Surrogate-model predictions (not first-principles results):

With ML-r2SCAN+rVV10, we obtain for bilayer ZrTaTe (remark: this method failed a lab check) a work of adhesion (Wad) of 0.425 J m-2.
Calculations on RbScO2 in I-42d with ML-r2SCAN+rVV10 yield a ΔEf of -2.96 eV atom⁻¹.
Calculations on a-W0.69B0.24Co0.07 with ML-r2SCAN (remark: a learned potential made the glass; the modulus is about 15% above a fully relaxed glass's) yield a tensile modulus of 263 GPa.
Calculations on Ir(111) on Ta2O5(100) (B-type pentoxide structure) with ML-r2SCAN+rVV10 with HSE06 band edges yield a ΦBn of 1.32 eV.
Calculations on the Si0.25Ge0.65625Sn0.09375/Ge0.40625Si0.59375 heterojunction (substrate: Si0.25Ge0.75(110)) with ML-HSE06 + SOC (remark: this method failed a lab check) yield a ΔEc (Si0.59375Ge0.40625 relative to Si0.25Ge0.65625Sn0.09375) of -0.08 eV.
With ML-HSE06 + SOC, we obtain for the Cd0.5625Zn0.4375Se/InP0.875As0.125 heterojunction (substrate: InAs(001)) (remark: this method failed a lab check) a ΔEv (Zn0.4375Cd0.5625Se relative to InAs0.125P0.875) of -0.43 eV.
With ML-r2SCAN+rVV10 with HSE06 band edges, we obtain for an orthorhombic SrSn(111) contact to tetragonal SnF4(001) (remark: this method failed a lab check) a ΦBn of -0.04 eV.
With ML-r2SCAN+rVV10 with HSE06 band edges, we obtain for the monoclinic Cu2SiSe3(010)/hexagonal MoS2(0001) interface a ΔEv (Cu2SiSe3 relative to MoS2) of 0.05 eV.
With ML-r2SCAN+rVV10 with HSE06 band edges, we obtain for Al3Sc(111) on Pb-ended PbTiO3(100) (tetragonal perovskite structure) a ΦBn of 0.80 eV.
With ML-RPBE, we obtain for the (110) surface of AgNi in Pm-3m an E_ads(C) from RPBE of 2.15 eV.
Calculations on the Si/Ge0.125Si0.875 heterojunction (substrate: GaAs(001)) with ML-HSE06 + SOC (remark: this method failed a lab check) yield a ΔEc (Si0.875Ge0.125 relative to Si) of 0.09 eV.
With ML-r2SCAN, we obtain for BaSr3Mg8Cr4N16 in #63 a clamped-ion dielectric permittivity ε(∞) of 5.91.
Calculations on the KNb0.5Ta0.5O3/NaSbO3 heterojunction (substrate: KTaO3(001)) with an ML model of a dielectric-dependent hybrid + SOC (remark: this method failed a lab check) yield a ΔEv (KTa0.5Nb0.5O3 relative to NaSbO3) of 0.47 eV.
With ML-r2SCAN+rVV10, we obtain for the cubic NdPt2(110)/orthorhombic Ag2SO4(001) interface (remark: this method failed a lab check) an ideal work of separation (W_sep) of 2.23 J m-2.
Calculations on LiAgPd2F6 in R3 with ML-r2SCAN yield an electron band mass of 4.7 m_0.
Calculations on the Ga0.1875In0.8125As/Ga0.0625In0.9375P heterojunction (substrate: InP(001)) with ML-HSE06 + SOC (remark: this method failed a lab check) yield a ΔEc (In0.9375Ga0.0625P relative to In0.8125Ga0.1875As) of 0.44 eV.